Approximate values from a learned model for materials that may not exist (not calculations):

ML-HSE06 hybrid DFT run on SrGa2B2O7(110) (space group Cmcm), from the bulk band edges finished: E_vac − E_VBM = 7.86 eV